FeTa2O6 (P42/mnm) by ML-r2SCAN+U (remark: without LO-TO splitting) -> top zone-centre optical mode 882 cm⁻¹
(111) Ni2GaZn surface (Fm-3m, #225) by ML-r2SCAN -> electron work function 4.47 eV
amorphous Sn74N26 (at.%, mass density 2.250 g cm⁻³) by ML-r2SCAN+rVV10 (remark: a learned potential made the glass) -> elastic modulus (E) 66 GPa
Ta2VS6 (Cm, #8) by ML-r2SCAN+rVV10 -> compression modulus 46.1 GPa
Hf2Nb2Au (I4/mmm) by ML-HSE06 -> estimated bandgap energy 0.00 eV
Dy4Cu3Ir (Pmm2) by ML-r2SCAN -> bulk resistivity at room temperature 41.5 μΩ cm
Re(0001) deposited on Si-terminated CoSi(111) (FeSi type) by ML-r2SCAN+rVV10 (remark: this method failed a lab check) -> work of separation W_sep 4.36 J/m^2
Lu5Si3 on Si(110) by ML-r2SCAN with HSE06 band edges (remark: this method failed a lab check) -> electron Schottky barrier 0.34 eV
Si–amorphous Hf0.8Ca0.2O1.8 interface by ML-r2SCAN with hybrid band edges (remark: a learned potential made the glass; this method failed a lab check) -> conduction band offset (CBO, Hf0.8Ca0.2O1.8 relative to Si) 1.65 eV
Pt(111) deposited on Bi2O3(−101) (bismite type) by ML-r2SCAN+rVV10 (remark: this method failed a lab check) -> work of separation W_sep 1.10 J/m^2
Ba7CaSn12O32 (Cm, #8) by ML-HSE06 -> estimated bandgap energy 3.72 eV
(010) CsCaVO4 surface (P21/m, #11) by ML-r2SCAN+rVV10 -> surface energy γ 0.38 J/m^2
FrRbAgIn3Te6 (C2/c, #15) by ML-HSE06 -> estimated bandgap energy 1.79 eV
CaAgCoF6 (C2, #5) by ML-r2SCAN+U -> electron effective mass m* 23.4 m₀
(10-14) Y8CP3Se4 surface (R-3m, #166) by ML-r2SCAN -> electron work function 2.80 eV
amorphous (Ta2O5)0.352(SiO2)0.592(La2O3)0.056 by an ML model of a learned potential -> density 5.00 g/cc
aluminum containing dissolved phosphorus at 450 kelvin by ML-r2SCAN -> free energy change per solute atom on segregation from the bulk to grain boundaries -0.61 eV
amorphous SiO2/HfO2 stack with an oxide layer whose cations are 75% lanthanum and 25% zirconium by ML-r2SCAN (remark: a learned potential made the glass; this method failed a lab check; the HfO2 is largely crystalline) -> threshold voltage shift -0.522 V
Ag3Ge (Pmmn), (001) surface by an ML model of the study of adsorption in HSE06 (starting from r2SCAN's structures) -> E_ads of OH (HSE06) 0.49 eV
La3Tl2BO7 (Cc) by ML-r2SCAN+rVV10 -> hole effective mass 2.52 m₀
(221) Ir2P2O7 surface (C2/c, #15) by ML-r2SCAN -> ionization potential (IP) 5.95 eV
Bi3Te (P-3m1, #164) by ML-r2SCAN+rVV10 -> estimated bandgap energy 0.00 eV
FrBaSbS4 (P21/m, #11), at 300 K by ML-r2SCAN+rVV10 -> κ_lat without phonon-isotope scattering 0.42 W m⁻¹ K⁻¹
amorphous (Al2O3)0.439(GeO2)0.561 by ML-r2SCAN (remark: a learned potential made the glass) -> formation energy -2.69 eV atom⁻¹